Estimated by a model fitted to DFT

compound & symmetry & case & method & migration barrier [eV] \\
\hline
GaN & P63mc & Zr migration by the interstitial mechanism, wurtzite, charge 0 & estimated DFT-r2SCAN & 1.66 \\
GeO2 & P3121 & Y migration by the interstitial mechanism, α-quartz, charge +3 & ML-estimated DFT-r2SCAN & 0.52 \\
4H-carborundum & - & migration of the Nb_Si–V_Si pair, doubly negative & ML-predicted DFT-HSE06 & 3.62 \\
Y3Al5O12 & Ia-3d & As migration by the interstitial mechanism, garnet, charge +3 & ML-estimated DFT-r2SCAN & 1.13 \\
zircon-type hafnium(IV) silicate & - & interstitial Mn (Mn_i) diffusion, net charge 0 & surrogate DFT-r2SCAN & 0.55 \\
monoclinic zirconium(IV) oxide & - & interstitial Mn (Mn_i) diffusion, net charge 0 & ML-DFT-r2SCAN & 2.5 \\
CdTe (cadmium(II) telluride) & - & migration of the Ti_Cd–V_Cd pair, doubly negative & estimated DFT-r2SCAN & 1.42 \\
AlAs (aluminium arsenide) & - & interstitial P (P_i) diffusion, singly negative & ML-DFT-HSE06 & 0.99 \\
AlN & P63mc & Ti migration by the interstitial mechanism, wurtzite, charge +1 & surrogate DFT-r2SCAN & 2 \\
WC-type tantalum(III) nitride & - & migration of the P_Ta–V_Ta pair & ML-estimated DFT-r2SCAN & 3.75 \\
Al2O3 & C2/m & As migration by the interstitial mechanism, θ-phase, charge +3 & ML-DFT-HSE06 & 1.1 \\
rhombohedral lithium metatantalate & - & interstitial Na (Na_i) diffusion, singly positive & ML-predicted DFT-r2SCAN & 1.5 \\